Surrogate-model predictions

Task: estimate the estimated HSE06 result for F occupying one O site immediately neighbouring Sr at a site normally held by Al in θ-Al2O3.
Answer: energy released by the reaction F_O(+1) + Sr_Al(+1) → F_O–Sr_Al(+2) 0.41 eV

Q: What does surrogate HSE06 give for an interstitial vanadium atom adjacent to an interstitial Cr atom in 3C-CSi in F-43m (remark: shallow levels aren't counted)?
A: The (2+/1+) thermodynamic transition level above the valence band edge is 1.13 eV.